ML-HSE06 gives Li$_{2}$MnSnSe$_{4}$ (space group I$\bar{4}$) a predicted energy band gap of 2.49 eV.

ML-HSE06 gives SrMgPbO$_{4}$ (space group Pmc2$_{1}$) a predicted energy band gap of 2.56 eV.

ML-DD-r2SCANH with spin-orbit coupling predicts that ordered CdTe$_{0.8}$S$_{0.2}$ (space group Imm2) has a predicted energy band gap of 1.45 eV.

ML-HSE06 gives CaTi$_{15}$Cu$_{8}$SiO$_{41}$ (space group Pm) a predicted energy band gap of 3.27 eV.

ML-G0W0 with spin-orbit coupling predicts that NbTcS$_{4}$ (space group P2$_{1}$) has a predicted energy band gap of 1.10 eV.

ML-HSE06 gives C$_{10}$H$_{15}$Sb$_{5}$Cu$_{2}$FeI$_{2}$ (space group P$\bar{1}$) a predicted energy band gap of 2.32 eV.

ML-HSE06 predicts that TlZrF5 (space group P21/c) has a predicted energy band gap of 5.87 eV.

ML-QSGW predicts that ZnSO$_{4}$·H$_{2}$O (space group C2/c) has a predicted energy band gap of 9.97 eV.